SiGe (65.625% Ge)/SiGe (56.25% Ge) interface, coherently strained to (001)-oriented Si₀.₂₅Ge₀.₇₅ by ML-HSE06 + SOC (remark: this method failed a lab check) → hole barrier from the first layer into the second 0.05 eV